Calculated results with some random noise added

| Crystal | Symmetry | Case | Theory | Remark | Result |
|---|---|---|---|---|---|
| indium gallium zinc oxide (InGaZnO$_{4}$) | P2/m | ($\mathrm{Al_{Zn}}$ + $\mathrm{Li_{Zn}}$) complex, ordered alloy phase | approximate HSE06 | - | transition level above valence band (+1/0) -0.04 eV |
| zinc-blende ZnS | F-43m | vacancy of S next to a vacancy of S | approximate HSE06 | - | transition level above valence band (+4/+2) 1 eV |
| monoclinic ZrO2 | P21/c | Ga on Zr's site next to Hf on Zr's site | approximate HSE06 | the host may rearrange around Ga_Zr–Hf_Zr(+1); the host may rearrange around Ga_Zr–Hf_Zr(+2) | transition level above valence band (+2/+1) 0.1 eV |
| α-quartz SiO$_{2}$ | P3$_{2}$21 | ($\mathrm{P_{Si}}$ + $\mathrm{v_{O}}$) complex | approximate HSE06 | P_Si–v_O(-3) is lower with its parts further apart; P_Si–v_O(-3) may not be converged; at or just beyond a band edge in HSE06 | transition level above valence band (-1/-3) 8.13 eV |
| monoclinic HfO$_{2}$ | - | ($\mathrm{Y_{Hf}}$ + $\mathrm{v_{O}}$) complex | approximate HSE06 | - | transition level above valence band (0/-1) 4.19 eV |
| hafnium zirconium oxide (HfZrO$_{4}$) | Pc | ($\mathrm{C_{O}}$ + $\mathrm{Sc_{Hf}}$) complex, ordered alloy phase | approximate HSE06 | - | transition level above valence band (+1/-1) 3.24 eV |
| beta-Ga$_{2}$O$_{3}$ | C2/m | ($\mathrm{Li_{Ga}}$ + $\mathrm{Ti_{Ga}}$) complex | approximate HSE06 | - | transition level above valence band (+1/0) 1.27 eV |
| wurtzite ZnO | P63mc | Mg on Zn's site next to a vacancy of O | approximate HSE06 | - | transition level above valence band (+2/0) 2.58 eV |